(110) LaN7Ti2W4 surface (space group Pnma, orthorhombic) | ML-r2SCAN meta-GGA | work function φ: 3.69 eV
junction between Al0.1875Ga0.8125As0.1875P0.8125 and Mg0.5Zn0.5S, pseudomorphic on GaAs(110) | ML-HSE06+SOC (remark: this method failed a lab check) | conduction band offset ΔE_c (positive if lower in Al0.1875Ga0.8125As0.1875P0.8125): 0.01 eV
titanium monosilicide on a 6H-SiC(000-1) substrate | ML-r2SCAN with HSE06 band edges (remark: this method failed a lab check) | n-type barrier height: 0.94 eV
CuI (space group P42/ncm), (100) surface, from the bulk band edges | ML-r2SCAN+rVV10 | valence band maximum below the vacuum level: 5.03 eV
monolayer zirconium triselenide supported on 1T-TaSe2 | ML-r2SCAN+rVV10 with HSE06 band edges (remark: this method failed a lab check) | n-type barrier height: 0.52 eV
Cu8NaO16Sr7 (space group Cm, monoclinic) | ML-r2SCAN+U | estimated VBM–CBM gap: 0.00 eV
BIn6Ru3Sn8 (space group P-1, triclinic) | ML-r2SCAN meta-GGA | average linear thermal expansion coefficient at 300 K: 12.8 ppm/°C
Ga12Si22Y21 (space group C2/m, monoclinic) | ML-r2SCAN meta-GGA | estimated VBM–CBM gap: 0.00 eV
junction between germanium and In0.125Al0.625Ga0.25Sb, pseudomorphic on In0.375Ga0.625As(001) | ML-HSE06+SOC (remark: this method failed a lab check) | valence band offset ΔE_v (positive if lower in In0.125Al0.625Ga0.25Sb): -0.03 eV
LaY7O12 (space group C2/c), Zr on La's site | ML-HSE06 hybrid DFT (remark: further charges may be stable) | (0/+1) level relative to the valence band maximum: 4.93 eV
Fd-3m LaMg2(111) on P63/m Si3N4(10-10) | ML-r2SCAN+rVV10 with HSE06 band edges (remark: this method failed a lab check) | n-type barrier height: 3.13 eV
CaMgRh2O5 (space group P63/mmc) | ML-r2SCAN meta-GGA | E_form: -1.85 eV per atom
junction between β-Ga2O3 and β-Ga1.75Al0.25O3, pseudomorphic on β-AlIn0.25Ga0.75O3(010) | an ML model of a dielectric-dependent hybrid+SOC (remark: this method failed a lab check) | valence band offset ΔE_v (positive if lower in β-Al0.25Ga1.75O3): -0.04 eV
Pnma PtSi(101) on R-3m AgScO2(0001) | ML-r2SCAN+rVV10 with HSE06 band edges (remark: this method failed a lab check) | n-type barrier height: 2.61 eV
cadmium phosphate (space group C2/c, monoclinic) | ML-r2SCAN+rVV10 | bulk modulus: 86 GPa
AsGeLi2Ti2 (space group Pmn21, orthorhombic) | ML-r2SCAN meta-GGA | bulk modulus: 84 GPa
Ac2Ba2O5 (space group P21/c, monoclinic) | ML-r2SCAN meta-GGA | shear modulus μ: 31.8 GPa
melt-quenched amorphous Se0.46Ge0.27As0.16Te0.11 | ML-r2SCAN+rVV10 (remark: a learned potential made the glass) | mass density: 4.55 g/cc
cubic lithium selenide (110)/cubic cesium chloride (110) heterojunction | ML-r2SCAN+rVV10 with HSE06 band edges | valence band offset ΔE_v (positive if lower in CsCl): 2.48 eV
melt-quenched amorphous Si0.81Sc0.15La0.04Ox | ML-r2SCAN meta-GGA (remark: a learned potential made the glass) | energy of formation (E_form): -3.04 eV per atom
HgMn3Se4 (space group P-43m, cubic) | ML-r2SCAN and r2SCAN+rVV10 | high-frequency dielectric constant: 6.84
β-cobalt, dilute Zr impurity | ML-r2SCAN meta-GGA | solution enthalpy referenced to the pure solute element: 0.27 eV
film of hexagonal nickel nitride (0001) on cubic silicon(111) | ML-r2SCAN+rVV10 (remark: this method failed a lab check) | interfacial work of separation: 3.91 J m⁻²
F8H2RuSe2Sr3 (space group R-3, rhombohedral), Vac_H, in the growth that favours it most | ML-r2SCAN with HSE06 band edges (remark: further charges may be stable) | ΔH_f (E_F = E_VBM + E_g/2): 0.29 eV
junction between sodium antimonate and lead hafnate, pseudomorphic on SrSn0.5Ti0.5O3(001) | an ML model of a dielectric-dependent hybrid+SOC (remark: this method failed a lab check) | conduction band offset ΔE_c (positive if lower in NaSbO3): 1.81 eV
(010) C2PdY4 surface (space group Cmcm, orthorhombic) | ML-DFT (PBEsol) | surface energy: 1.09 J m⁻²
(01-16) CuGeLi2 surface (space group P-3m1, trigonal) | ML-r2SCAN meta-GGA | surface energy: 0.75 J m⁻²
calcium oxide (110)–beryllium(0001) interface | ML-r2SCAN+rVV10 (remark: this method failed a lab check) | interfacial work of separation: 1.68 J m⁻²
Si-terminated pentamolybdenum trisilicide (110)–titanium aluminide (101) interface | ML-r2SCAN+rVV10 (remark: this method failed a lab check) | interfacial work of separation: 3.51 J m⁻²
crystalline Tc3Ta/amorphous hafnium oxide, interfacial oxygen 2 nm⁻² | ML-r2SCAN meta-GGA (remark: a learned potential made the glass) | unrelaxed work of separation: 2.82 J m⁻²
crystalline Ni3Ti on amorphous ZrO2 | ML-r2SCAN meta-GGA (remark: a learned potential made the glass) | unrelaxed work of separation: 3.54 J m⁻²
antimony trisulfide (space group C2/m, monoclinic), F_S, in the growth that favours it most | ML-r2SCAN+rVV10 with HSE06 band edges (remark: further charges may be stable) | ΔH_f (E_F = E_VBM + E_g/2): 0.30 eV